Machine-learning estimates, not calculations

I41/amd Sn(110) on Immm CsO(011) was studied in ML-r2SCAN+rVV10 (remark: this method failed a lab check: work of separation), where its ideal work of separation equals 0.35 J/m^2. Within ML-r2SCAN+rVV10, Sn(110) on a Sr(0001) substrate is found to have an ideal work of separation of 1.82 J/m^2. Pm-3m HoRh(110) on Pbcn AlTaO4(010) was studied in ML-r2SCAN+rVV10 (remark: this method failed a lab check: work of separation), where its ideal work of separation equals 1.99 J/m^2. CuTe(001) on a CuAl(11-2) substrate was studied in ML-r2SCAN+rVV10, where its ideal work of separation equals 0.8 J/m^2. MgAg(100) on a hexagonal Co(0001) substrate was studied in ML-r2SCAN+rVV10, where its ideal work of separation equals 2.67 J/m^2. Within ML-r2SCAN+rVV10, CuInSe<sub>2</sub>(110) on a Sb<sub>2</sub>Se<sub>3</sub>(100) substrate is found to have an ideal work of separation of 0.32 J/m^2. Ti<sub>2</sub>AlC(0001) on a V<sub>3</sub>Si(111) substrate was studied in ML-r2SCAN+rVV10, where its ideal work of separation equals 3.91 J/m^2. R-3m PtCoO2(0001) on P42/mnm TaO2(101) was studied in ML-r2SCAN+rVV10, where its ideal work of separation equals 4.81 J/m^2. PaAs(100) on a KErS<sub>2</sub>(0001) substrate was studied in ML-r2SCAN+rVV10 (remark: this method failed a lab check: work of separation), where its ideal work of separation equals 0.26 J/m^2. LaRu<sub>2</sub>(100) on a Co<sub>2</sub>MnGa(110) substrate was studied in ML-r2SCAN+rVV10, where its ideal work of separation equals 3.56 J/m^2. Within ML-r2SCAN+rVV10, VTc(111) on a BeSe(100) substrate (remark: this method failed a lab check: work of separation) is found to have an ideal work of separation of 2.33 J/m^2. In(001) on a Zr<sub>2</sub>Si(001) substrate was studied in ML-r2SCAN+rVV10, where its ideal work of separation equals 2.6 J/m^2. ScPd<sub>3</sub>(110) on a RuO<sub>2</sub>(100) substrate was studied in ML-r2SCAN+rVV10, where its ideal work of separation equals 3.13 J/m^2. Within ML-r2SCAN+rVV10, LuMg(100) on a ZnSe(110) substrate (remark: this method failed a lab check: work of separation) is found to have an ideal work of separation of 2.31 J/m^2. V(110) on Pd2Si(0001) (Fe2P structure) was studied in ML-r2SCAN+rVV10 (remark: this method has passed no lab check, and failed one on pairs that react), where its ideal work of separation equals 3.96 J/m^2. Within ML-r2SCAN+rVV10, the Mo<sub>2</sub>C(111)–Ce(111) interface (remark: this method has passed no lab check, and failed one on pairs that react) is found to have an ideal work of separation of 3.62 J/m^2. Within ML-r2SCAN+rVV10, Cr(100) on a KDyS<sub>2</sub>(10-14) substrate (remark: this method failed a lab check: work of separation) is found to have an ideal work of separation of 1.53 J/m^2. NbAs<sub>2</sub>(20-1) on a PdGe(111) substrate was studied in ML-r2SCAN+rVV10, where its ideal work of separation equals 2.16 J/m^2. YCuS<sub>2</sub>(001) on an YNbO<sub>4</sub>(22-1) substrate was studied in ML-r2SCAN+rVV10, where its ideal work of separation equals 0.67 J/m^2. P63/mmc Zn(0001) on R-3m Pt3Te4(0001) was studied in ML-r2SCAN+rVV10, where its ideal work of separation equals 0.69 J/m^2. Fm-3m PtIn2(111) on Pm-3n Mo3Ga(111) was studied in ML-r2SCAN+rVV10, where its ideal work of separation equals 2.85 J/m^2. RuP<sub>2</sub>(101) on a ZnGa<sub>2</sub>O<sub>4</sub>(100) substrate was studied in ML-r2SCAN+rVV10, where its ideal work of separation equals 2.17 J/m^2. Within ML-r2SCAN+rVV10, IrO<sub>2</sub>(110) on a CsHgF<sub>3</sub>(100) substrate (remark: this method failed a lab check: work of separation) is found to have an ideal work of separation of 1.72 J/m^2. As(0001) on a ZnF<sub>2</sub>(110) substrate was studied in ML-r2SCAN+rVV10 (remark: this method failed a lab check: work of separation), where its ideal work of separation equals 0.35 J/m^2. SiS<sub>2</sub>(110) on a WO<sub>3</sub>(001) substrate was studied in ML-r2SCAN+rVV10, where its ideal work of separation equals 0.19 J/m^2. Within ML-r2SCAN+rVV10, Zr<sub>3</sub>Al<sub>3</sub>C<sub>5</sub>(0001) on a ZnSe(110) substrate (remark: this method failed a lab check: work of separation) is found to have an ideal work of separation of 1.27 J/m^2. Within ML-r2SCAN+rVV10, FePt(100) on a PrHg(110) substrate is found to have an ideal work of separation of 3.57 J/m^2. Within ML-r2SCAN+rVV10, Ru(0001) on a GaF<sub>3</sub>(0001) substrate (remark: this method failed a lab check: work of separation) is found to have an ideal work of separation of 1.84 J/m^2. P63/mmc Er(10-10) on P63mc MoN(10-10) was studied in ML-r2SCAN+rVV10, where its ideal work of separation equals 3.93 J/m^2. CrSb(10-10) on a NdScO<sub>3</sub>(100) substrate was studied in ML-r2SCAN+rVV10 (remark: this method failed a lab check: work of separation), where its ideal work of separation equals 1.36 J/m^2. Fd-3m MgCu2(100) on C2/m TaTe2(20-1) was studied in ML-r2SCAN+rVV10, where its ideal work of separation equals 1.2 J/m^2. Within ML-r2SCAN+rVV10, I4/mcm Co2B(110) on Pnma PtSi(101) is found to have an ideal work of separation of 4.03 J/m^2.